* In0.875Ga0.125As/Al0.625Ga0.375As0.625Sb0.375 on InAs(110): ML-HSE06 with spin–orbit coupling (remark: this method failed a lab check) barrier height for holes going from In0.875Ga0.125As to Al0.625Ga0.375As0.625Sb0.375 -0.16 eV
* MgS/In0.9375Ga0.0625P on InP(001): ML-HSE06 with spin–orbit coupling (remark: this method failed a lab check) barrier height for holes going from MgS to In0.9375Ga0.0625P -1.80 eV
* In0.0625Al0.25Ga0.6875N–In0.375Al0.625N heterointerface, strained to In0.375Al0.625N (0001): ML-HSE06 with spin–orbit coupling (remark: this method failed a lab check) barrier height for holes going from In0.0625Al0.25Ga0.6875N to In0.375Al0.625N 0.02 eV
* Cd0.125Zn0.875O–Al0.1875Ga0.8125N heterointerface, strained to GaN (0001): ML-HSE06 with spin–orbit coupling (remark: this method failed a lab check) barrier height for holes going from Cd0.125Zn0.875O to Al0.1875Ga0.8125N 0.30 eV